Surrogate-model predictions

| crystal | symmetry | case | theory | remark | result |
|---|---|---|---|---|---|
| monoclinic HfO2 | P21/c | Sn on Hf's site next to interstitial H | ML-predicted HSE06 | - | pair binding energy (Sn_Hf(0) + H_i(+1) → Sn_Hf–H_i(+1)) 0.1 eV |
| 4H-SiC | - | Ge_Si-Mn_i complex | estimated HSE06 | shallow levels aren't counted | +2/+1 thermodynamic level (from VBM) 1.07 eV |
| Al2O3 | - | Li_Al-V_Al pair [-5], θ-phase | ML-predicted r2SCAN | - | hopping barrier for long-range diffusion 2.21 eV |